Machine-learning estimates for possibly hypothetical materials (not first-principles results)

We ran ML-r2SCAN+U on Li₅Np₃Zn₂Fe₇O₂₀ [P-1] (absolute temperature 300 K) and found that its percentage of the inverse lifetime of heat-carrying phonons due to four-phonon collisions is 6.6.
We ran ML-r2SCAN on Li₂MgGe [P-43m] and found that its maximum squared thickness-shear coupling factor is 0.5 %.
When cubic zirconia (111) contacted by rhombohedral nickel carbide (10-14), coincidence cell 2 is calculated with ML-r2SCAN+rVV10 with HSE06 band edges (remark: this method failed a lab check), the hole barrier height is 3.59 eV.
We ran ML-r2SCAN on FrBi₂F₇ [Cmmm] and found that its hole density-of-states effective mass is 1.18 m_0.